ML estimates for known or invented materials

When orthorhombic La2InTaO7 (Imma) is calculated with ML-r2SCAN (remark: without LO-TO splitting), the maximum zone-center phonon frequency (no LO-TO splitting) is 794 cm^-1.
We ran ML-r2SCAN+rVV10 on orthorhombic Li3Cu2Al5S10 (Pna21) (remark: without LO-TO splitting) and found that its maximum zone-center phonon frequency (no LO-TO splitting) is 522 cm^-1.
We ran ML-r2SCAN+U on tetragonal FeGa2O4 (I41/amd) (remark: without LO-TO splitting) and found that its maximum zone-center phonon frequency (no LO-TO splitting) is 684 cm^-1.
We ran ML-r2SCAN on orthorhombic Ge2PdO4 (Cmmm) (remark: without LO-TO splitting) and found that its maximum zone-center phonon frequency (no LO-TO splitting) is 720 cm^-1.
We ran ML-r2SCAN on orthorhombic SrMg4Sb2O10 (Amm2) (remark: without LO-TO splitting) and found that its maximum zone-center phonon frequency (no LO-TO splitting) is 769 cm^-1.
When GaTaO4 (P21212) is calculated with ML-r2SCAN+U (remark: without LO-TO splitting), the maximum zone-center phonon frequency (no LO-TO splitting) is 871 cm^-1.
When Ti5Co2O12 (P1) is calculated with ML-r2SCAN+U (remark: without LO-TO splitting), the maximum zone-center phonon frequency (no LO-TO splitting) is 773 cm^-1.
When Ca2Pa2S7 (Fd-3m) is calculated with ML-r2SCAN (remark: without LO-TO splitting), the maximum zone-center phonon frequency (no LO-TO splitting) is 374 cm^-1.
We ran ML-r2SCAN on triclinic Sc2MnRu2Se8 (P-1) (remark: without LO-TO splitting) and found that its maximum zone-center phonon frequency (no LO-TO splitting) is 278 cm^-1.
We ran ML-PBE0 on TbTcO5 (C2221) (remark: without LO-TO splitting) and found that its maximum zone-center phonon frequency (no LO-TO splitting) is 1009 cm^-1.
When trigonal BeSiAsP (P3m1) is calculated with ML-r2SCAN (remark: without LO-TO splitting), the maximum zone-center phonon frequency (no LO-TO splitting) is 601 cm^-1.
When monoclinic Al4As2Se3 (C2) is calculated with ML-r2SCAN+rVV10 (remark: without LO-TO splitting), the maximum zone-center phonon frequency (no LO-TO splitting) is 421 cm^-1.
When tetragonal Mg3BeTe4 (I-42m) is calculated with ML-r2SCAN (remark: without LO-TO splitting), the maximum zone-center phonon frequency (no LO-TO splitting) is 388 cm^-1.
We ran ML-r2SCAN on orthorhombic Cd2InPN4 (Pmn21) (remark: without LO-TO splitting) and found that its maximum zone-center phonon frequency (no LO-TO splitting) is 910 cm^-1.
When rhombohedral Y8In4AsP2N9 (R-3m) is calculated with ML-r2SCAN+rVV10 (remark: without LO-TO splitting), the maximum zone-center phonon frequency (no LO-TO splitting) is 623 cm^-1.
We ran ML-r2SCANh on orthorhombic CaSn2O4 (Pbcm) (remark: without LO-TO splitting) and found that its maximum zone-center phonon frequency (no LO-TO splitting) is 698 cm^-1.